Learned estimates of DFT results for possibly hypothetical materials.

a-Ca–Si–S (11 at.% Ca, 25 at.% Si and 64 at.% S) was studied in ML-r2SCAN+rVV10 (remark: a learned potential made the glass), where its density equals 2.3 g/cm³.
Within ML-r2SCAN+rVV10, a-TiYOx (Ti:Y = 80:20) (remark: a learned potential made the glass) is found to have a density of 4.2 g/cm³.
amorphous Ge24Sb21Se55 was studied in ML-r2SCAN+rVV10 (remark: a learned potential made the glass), where its density equals 4.9 g/cm³.
a-SnZnGeOx (Sn:Zn:Ge = 39:33:28) was studied in ML-r2SCAN+rVV10 (remark: a learned potential made the glass), where its density equals 5.7 g/cm³.
amorphous B55K25Si16Al4 oxide was studied in ML-r2SCAN+rVV10 (remark: a learned potential made the glass), where its density equals 2.1 g/cm³.
Zr–Cu–Mo metallic glass (55 at.% Zr, 40 at.% Cu and 5 at.% Mo) was studied in ML-r²SCAN (remark: a learned potential made the glass), where its density equals 7.4 g/cm³.
amorphous Fe63P21Si8Ta8 was studied in ML-r²SCAN (remark: a learned potential made the glass), where its density equals 7.9 g/cm³.
Within ML-r2SCAN+rVV10, a-La-Al-O-N (cation ratio La:Al = 78:22, N/(N+O) = 0.34) (remark: a learned potential made the glass) is found to have a density of 5.8 g/cm³.
amorphous zirconium titanium hafnium oxide (Zr₀.₉Ti₀.₀₇Hf₀.₀₃O₂) was studied in ML-r2SCAN+rVV10 (remark: a learned potential made the glass), where its density equals 5.6 g/cm³.
a-WBaScOx (W:Ba:Sc = 42:30:28) was studied in ML-r2SCAN+rVV10 (remark: a learned potential made the glass), where its density equals 5.6 g/cm³.
amorphous Hf66Si25Ta9 oxide was studied in ML-r2SCAN+rVV10 (remark: a learned potential made the glass), where its density equals 7.4 g/cm³.
a-TiZnTaOx (Ti:Zn:Ta = 86:11:3) was studied in ML-r2SCAN+rVV10 (remark: a learned potential made the glass), where its density equals 4.3 g/cm³.
Zr–Ca–Ta–La metallic glass (34 at.% Zr, 29 at.% Ca, 25 at.% Ta and 12 at.% La) was studied in ML-r²SCAN (remark: a learned potential made the glass), where its density equals 6.0 g/cm³.
a-GaAlSnLuOx (Ga:Al:Sn:Lu = 39:25:23:13) was studied in ML-r2SCAN+rVV10 (remark: a learned potential made the glass), where its density equals 5.8 g/cm³.
amorphous P71Ti29 oxynitride with 15% N was studied in ML-r2SCAN+rVV10 (remark: a learned potential made the glass), where its density equals 2.9 g/cm³.
amorphous Sb37Ga25Te38 was studied in ML-r2SCAN+rVV10 (remark: a learned potential made the glass), where its density equals 5.7 g/cm³.
a-As–Sb–Se (18 at.% As, 12 at.% Sb and 70 at.% Se) was studied in ML-r2SCAN+rVV10 (remark: a learned potential made the glass), where its density equals 4.6 g/cm³.
Within ML-r2SCAN+rVV10, a-ZnSiWMgOx (Zn:Si:W:Mg = 62:13:13:12) (remark: a learned potential made the glass) is found to have a density of 5.2 g/cm³.
a-LaPbBaBiOx (La:Pb:Ba:Bi = 35:24:25:16) was studied in ML-r2SCAN+rVV10 (remark: a learned potential made the glass), where its density equals 6.7 g/cm³.
a-Sr-Ti-La-O-N (cation ratio Sr:Ti:La = 57:32:11, N/(N+O) = 0.36) was studied in ML-r2SCAN+rVV10 (remark: a learned potential made the glass), where its density equals 4.5 g/cm³.
a-Hf-Al-O-N (cation ratio Hf:Al = 90:10, N/(N+O) = 0.21) was studied in ML-r2SCAN+rVV10 (remark: a learned potential made the glass), where its density equals 9.3 g/cm³.
a-Ge–Te–S (43 at.% Ge, 25 at.% Te and 32 at.% S) was studied in ML-r2SCAN+rVV10 (remark: a learned potential made the glass), where its density equals 4.4 g/cm³.
Within ML-r2SCAN+rVV10, a-SiBPBiOx (Si:B:P:Bi = 46:22:17:15) (remark: a learned potential made the glass) is found to have a density of 3.2 g/cm³.
amorphous yttrium scandium oxide (Sc/(Y+Sc) = 0.45) was studied in ML-r2SCAN+rVV10 (remark: a learned potential made the glass), where its density equals 4.6 g/cm³.